Rough figures, taken from calculations and perturbed at random

approximate HSE run on 4H-SiC, (Cl_C + P_C) complex (remark: at or just beyond a band edge in HSE06) finished: (-/2-) charge transition level above the VBM = 3.28 eV
approximate HSE run on monoclinic HfO2 [P21/c], C on O's site next to Sr on Hf's site finished: (-/2-) charge transition level above the VBM = 3.08 eV